Approximate values from a learned model for materials that may not exist.

La2 O4 Zn1 (Pnma), missing Zn atom (v_Zn) by ML-r2SCAN with HSE06 band edges (remark: further charges may be stable) => transition level ε(0/+) measured from the VBM 1.05 eV
Bi1 Cr1 S1 (P2₁/c), missing Cr atom (v_Cr) by ML-r2SCAN with HSE06 band edges (remark: further charges may be stable) => transition level ε(0/+) measured from the VBM 0.13 eV
Ag1 Ga1 Hg2 Te4 (Pc), missing Ag atom (v_Ag) by ML-DD-RSH-CAM (remark: further charges may be stable) => transition level ε(0/+) measured from the VBM 0.01 eV
F8 Fr2 Zn3 (C2/m), antisite Fr on the Zn sublattice (Fr_Zn) by ML-r2SCAN with HSE06 band edges (remark: further charges may be stable) => transition level ε(0/+) measured from the VBM 1.35 eV